Approximate values from a learned model for materials that may not exist (not first-principles results).

When non-crystalline SiPNH (atomic ratio Si:P:N:H = 61:11:12:16, 2.058 g/cm3) is calculated with ML-r2SCAN+rVV10 (remark: a learned potential made the glass), the formation energy is -0.03 eV/atom.
We ran ML-r2SCAN+rVV10 on YReO4(CO3) in Iba2 and found that its bulk modulus is 51.1 GPa.
We ran ML-r2SCAN+rVV10 on CaGa2Te4 in I422 and found that its hole mass is 0.50 m_e.
We ran ML-r2SCAN meta-GGA on SrZn2P2 in P-3m1 and found that its electronic permittivity is 9.6.
We ran ML-r2SCAN+rVV10 on hexagonal Re(0001)/rhombohedral CaPtF6(01-12) (remark: this method failed a lab check) and found that its work of separation is 1.86 J/m².
When the (101) surface of Cu3C7N9O3 in Pmna is calculated with ML-r2SCAN meta-GGA, the ionization potential is 6.65 eV.
We ran ML-r2SCAN+rVV10 on monolayer WS2 on VTe2 and found that its unrelaxed work of separation is 0.29 J/m².
When a LuFe7(PO4)8(100) slab in P1 (from the bulk band edges) is calculated with ML-HSE06 hybrid DFT, the ionization potential is 9.16 eV.
When K2Sn2Se3 in P213 is calculated with ML-r2SCAN meta-GGA, the hole mass is 1.58 m_e.
We ran ML-r2SCAN with HSE06 band edges on V on Al's site in SrAl(BO3)F2 in P-62c (remark: further charges may be stable) and found that its transition level above valence band (0/-1) is 5.95 eV.
When CuGeO2 in P1 (at 300 K) is calculated with ML-r2SCAN+U, the isotopically pure lattice thermal conductivity is 2.26 W/(m K).
When Al3CoCu2O6 in R-3m is calculated with ML-r2SCAN meta-GGA, the mean linear thermal expansion at 300 K is 5.9 ppm/K.
We ran ML-HSE06 hybrid DFT on non-crystalline GaAsSeS (atomic ratio Ga:As:Se:S = 7:10:66:17) (remark: a learned potential made the glass) and found that its estimated gap without tail states is 2.07 eV.
When K2Be5As4 in Cmcm is calculated with ML-r2SCAN meta-GGA, the static dielectric constant is 12.2.
We ran ML-r2SCAN meta-GGA on amorphous Al62Ta38 oxide (remark: a learned potential made the glass) and found that its formation energy is -3.04 eV/atom.
We ran ML-r2SCAN meta-GGA on Ti24In2Bi4Te3 in P21/m and found that its bulk modulus is 104 GPa.
We ran ML-r2SCAN on a learned potential's paths on Zr vacancy (V_Zr) diffusion in Zr5SrSn3 in P63/mcm (path: the easiest) and found that its migration barrier is 1.21 eV.
We ran ML-r2SCAN meta-GGA on Ba2InGaO5 in Ima2 and found that its static dielectric constant is 14.8.
We ran ML-r2SCAN with HSE06 band edges on a Hf2Ga3/Si(100) Schottky contact (remark: this method failed a lab check) and found that its electron barrier is 0.29 eV.
When Th2PbC in P63/mmc is calculated with ML-r2SCAN meta-GGA, the bulk modulus is 86 GPa.
When amorphous Si75Mg25 oxide is calculated with ML-r2SCAN+rVV10 (remark: a learned potential made the glass), the formation energy is -2.96 eV/atom.
We ran ML-r2SCAN+rVV10 with HSE06 band edges on the Cd(0001)–monolayer ZrS2 interface (remark: this method failed a lab check) and found that its electron barrier is 0.27 eV.
We ran ML-r2SCAN meta-GGA on SrCo2Ge2 in I4/mmm and found that its plasma frequency is 3.03 eV.
When YScPtGe in Cmmm is calculated with ML-r2SCAN meta-GGA, the shear modulus is 43.0 GPa.
When trigonal La2O3(0001)/bcc Cr(100), lattice match 2 is calculated with ML-r2SCAN+rVV10 (remark: this method failed a lab check), the work of separation is 1.74 J/m².
When Li4Ga19Cu15Te22S16 in P-1 is calculated with ML-r2SCAN+rVV10, quasi-harmonic to first order, the mean linear thermal expansion at 300 K by r2SCAN is 9.4 10⁻⁶/K.
We ran ML-r2SCAN+rVV10 on B2SiAs3 in P-3m1 and found that its bulk modulus is 61 GPa.
When tetragonal K2MgH4(001)/cubic AlAs(100) is calculated with ML-r2SCAN+rVV10 (remark: this method failed a lab check), the work of separation is 0.92 J/m².
We ran ML-r2SCAN meta-GGA on La6WO12 in Pm-3n and found that its mean electron effective mass is 4.1 electron masses.
When amorphous Sr60B40 oxynitride with 76% N is calculated with ML-r2SCAN+rVV10 (remark: a learned potential made the glass), the formation energy is -1.88 eV/atom.
We ran ML-r2SCAN+rVV10 on a Pt(001)/LiTaO3(11−20) (lithium niobate structure) stack (remark: this method failed a lab check) and found that its work of separation is 1.40 J/m².
When Ni3SiS4 in C2 is calculated with ML-r2SCAN+rVV10, the mean lattice thermal conductivity with one isotope of each element at 300 K by the Boltzmann equation in r2SCAN is 4.2 W/(m K).